Compound & Symmetry & Case & Functional & Remark & Result \\
\hline
Ba3CdS4 & Pmn21 & Cd on Ba's site, in the growth that favours it most & ML-r²SCAN+rVV10 with HSE06 band edges & further charges may be stable & defect formation energy with EF halfway between the VBM and CBM 0.61 eV \\
Na2ZnGeS4 & I-4 & - & ML-hybrid DFT (HSE06) & - & formation energy -0.94 eV atom⁻¹ \\
amorphous Zr77Sb20Ge3 oxide & - & - & ML-DFT (r2SCAN) & a learned potential made the glass & dielectric constant κ (static) 20.5 \\
amorphous Si64P36 oxynitride with 50% N & - & - & ML-r²SCAN+rVV10 & a learned potential made the glass & elastic modulus (E) 144 GPa \\
rhombohedral RbNdO2(10-14) with a rhombohedral ZnTiO3(0001) overlayer & - & - & ML-r²SCAN+rVV10 with HSE06 band edges & 4f levels left out & band offset VBM(film) − VBM(substrate) -1.12 eV \\
amorphous Ta74Sr26 oxynitride with 18% N & - & - & ML-r²SCAN+rVV10 & a learned potential made the glass & elastic modulus (E) 88 GPa \\
tetragonal Cu1 F8 Mg1 Sr1 Zn1 & No. 117 & - & ML-DFT (r2SCAN) & - & G-modulus 30.0 GPa \\
monoclinic Ba1 Li4 Si2 Sr1 Te8 & No. 15 & tellurium-site vacancy & ML-r²SCAN+rVV10 with HSE06 band edges & further charges may be stable & (0/1+) level relative to the valence band maximum 0.58 eV \\
interface of InxAl1−xP (x = 0.0625) with AlxGa1−xAs (x = 0.25) on a (001) GaAs substrate & - & - & ML-HSE06+SOC & this method failed a lab check & band offset CBM(second layer) − CBM(first layer) 0.45 eV \\
ZrNi2Si2/diamond(111) Schottky contact & - & - & ML-DFT (r2SCAN) & - & interface energy E_int 3.24 J/m^2 \\
cubic As3 Co2 In2 Sb2 V4 & No. 216 & - & ML-hybrid DFT (HSE06) & - & estimated band gap 0.11 eV \\
Ti-terminated Ti5Si3(10−11)–Ir(001) interface & - & - & ML-r²SCAN+rVV10 & this method failed a lab check & work of separation 5.68 J/m^2 \\
Zr5Si3/ZnTe(001) Schottky contact & - & - & ML-DFT (r2SCAN) & - & interface energy E_int 0.42 J/m^2 \\
monoclinic Ag2 Cr2 S6 Si1 & No. 12 & - & ML-r²SCAN and r²SCAN+rVV10 & - & static dielectric constant ε0 9.8 \\
interface of β-(AlxGa1−x)2O3 (x = 0.375) with β-(InxGa1−x)2O3 (x = 0.25) on a (−201) β-Ga2O3 substrate & - & - & an ML model of a dielectric-dependent hybrid+SOC & this method failed a lab check & band offset VBM(first layer) − VBM(second layer) -0.41 eV \\
hexagonal Br1 Ca2 N1 & No. 194 & - & ML-DD-r²SCANH with spin-orbit coupling & - & estimated band gap 4.18 eV \\
monoclinic Pt2 S1 Sb2 Se2 Si2 & No. 10 & - & ML-DFT (r2SCAN) & - & Drude plasma frequency 2.01 eV \\
rhombohedral Ge4 O1 Se3 & No. 160 & - & ML-r²SCANh & - & formation energy -0.36 eV atom⁻¹ \\
Ni2NBr & Pna21 & - & ML-hybrid DFT (HSE06) & - & high-frequency dielectric constant 5.71 \\
tetragonal In1 S1 & No. 139 & sulfur-site vacancy & ML-hybrid DFT (HSE06) & further charges may be stable & (0/1+) level relative to the valence band maximum 0.62 eV \\
orthorhombic Sc1 Y2(021) slab & No. 63 & - & ML-RPBE & - & RPBE ΔE_ads(*H) -0.98 eV \\
Sr3Zr4B2O14 & Aea2 & - & ML-hybrid DFT (HSE06) & - & estimated band gap 5.20 eV \\
Li2CaSiSe4 & P-1 & - & ML-DFT (r2SCAN) & - & G-modulus 17.0 GPa \\
orthorhombic Ag1 Nb12 Zn3 & No. 65 & Nb–Zn antisite pair, charge: 0 & ML-DFT (r2SCAN) & - & formation energy of a close antisite pair 0.27 eV \\